Estimates for ideal, clean interfaces

Pm-3m Ti3AlN(110) on Pm-3n V3Sb(110) by ML-r2SCAN+rVV10 → work of separation 5.46 J/m²
LaCu2 (0001) (P6/mmm) on a Fe4N (110) (Pm-3m) substrate by ML-r2SCAN+rVV10 → work of separation 3.2 J/m²
PtTe (0001) (R-3m) on a Mo3Te4 (01-12) (R-3) substrate by ML-r2SCAN+rVV10 → work of separation 0.3 J/m²
PtAl (100) (P213) on a GeAsSe (001) (Pnna) substrate by ML-r2SCAN+rVV10 (remark: this method failed a lab check: work of separation) → work of separation 0.91 J/m²
Nb5N6 (0001) (P63/mcm) on a HfTe2 (0001) (P-3m1) substrate by ML-r2SCAN+rVV10 → work of separation 1.5 J/m²
TbHg (111) (Pm-3m) on a Zn (10-10) (P63/mmc) substrate by ML-r2SCAN+rVV10 → work of separation 1.99 J/m²
TaTe2 (20-1) (C2/m) on an AgScO2 (0001) (R-3m) substrate by ML-r2SCAN+rVV10 (remark: this method failed a lab check: work of separation) → work of separation 1.08 J/m²
Ir (110) (Fm-3m) on a Sr3BiN (110) (Pm-3m) substrate by ML-r2SCAN+rVV10 (remark: this method failed a lab check: work of separation) → work of separation 1.96 J/m²
SrHg (111) (Pm-3m) on a Ho (0001) (P63/mmc) substrate by ML-r2SCAN+rVV10 → work of separation 1.96 J/m²
YGe (001) (Cmcm) on a SnO2 (100) (P42/mnm) substrate by ML-r2SCAN+rVV10 (remark: this method failed a lab check: work of separation) → work of separation 2.02 J/m²
V2AlC (0001) (P63/mmc) on a KLaS2 (0001) (R-3m) substrate by ML-r2SCAN+rVV10 (remark: this method failed a lab check: work of separation) → work of separation 0.44 J/m²
CuSe2 (010) (Pnnm) on a ZnS (100) (F-43m) substrate by ML-r2SCAN+rVV10 (remark: this method failed a lab check: work of separation) → work of separation 0.49 J/m²
Fd-3m TiW(100) [bcc (100)] on P63/mmc TiSe(10-10) by ML-r2SCAN+rVV10 → work of separation 2.41 J/m²
C2/m TaSb2(20-1) on Pm-3n Nb3Au(100) by ML-r2SCAN+rVV10 → work of separation 2.72 J/m²
Cu3TaTe4 (100) (P-43m) on a PdSe (001) (P42/mbc) substrate by ML-r2SCAN+rVV10 → work of separation 1.08 J/m²
Fm-3m TaC(100) on P4132 Ta3Al2C(100) by ML-r2SCAN+rVV10 → work of separation 3.46 J/m²
LaRh (001) (Cmcm) on an YPt3 (110) (Pm-3m) substrate by ML-r2SCAN+rVV10 → work of separation 3.98 J/m²
Nb2Se (100) (C2/m) on a ZnF2 (110) (P42/mnm) substrate by ML-r2SCAN+rVV10 (remark: this method failed a lab check: work of separation) → work of separation 0.92 J/m²
AlAs (110) (F-43m) on a GdScO3 (001) (Pnma) substrate by ML-r2SCAN+rVV10 → work of separation 2.04 J/m²
Pb (100) (Fm-3m) on an Ag2F (10-10) (P-3m1) substrate by ML-r2SCAN+rVV10 → work of separation 1.13 J/m²
NdMg2 (110) (Fd-3m) on a MoS2 (0001) (P63/mmc) substrate by ML-r2SCAN+rVV10 (remark: this method failed a lab check: work of separation) → work of separation 1.21 J/m²
Fm-3m CaS(100) on Pa-3 RuTe2(100) by ML-r2SCAN+rVV10 → work of separation 0.35 J/m²
TiAl (110) (P4/mmm) on a Sr2PdO3 (001) (Immm) substrate by ML-r2SCAN+rVV10 (remark: this method failed a lab check: work of separation) → work of separation 1.73 J/m²
Co (0001) (P63/mmc) on a BaZnF4 (010) (Cmc21) substrate by ML-r2SCAN+rVV10 (remark: this method failed a lab check: work of separation) → work of separation 0.44 J/m²